Estimates, from a fitted model

Columns: ML-estimated Debye temperature [kelvin]; ML-estimated highest Γ-point phonon frequency [cm⁻¹]; ML-estimated rigidity modulus [gigapascals]
BiRh$_{2}$ | 220 216 46
Be$_{13}$Hf$_{0.75}$Eu$_{0.25}$ (Fm$\bar{3}$c, No. 226) | 830 906 130
Nd$_{2}$Mg$_{2}$O (Cmmm, No. 65) | 300 326 35
Nb$_{3}$Sb$_{2}$Cd | 290 266 63
MgSnPd$_{2}$ | 250 250 37
K3Cs8S6 | 130 194 6.6
Ti$_{3}$Si$_{0.2}$Ga$_{0.8}$ | 430 352 60
Ta$_{0.86}$Fe$_{0.14}$ | 270 225 80
Cr3Pt2C | 370 525 100
MnRhTe3 | 210 209 30
Ce$_{2}$C$_{2}$Cl | 280 920 37
SmBi$_{2}$Te$_{4}$ | 170 142 20
LaPdAs$_{2}$ | 270 201 39
CaSr2As2 | 240 191 22
YFePO | 420 552 63
Mn$_{0.78}$Co$_{0.22}$S | 280 337 23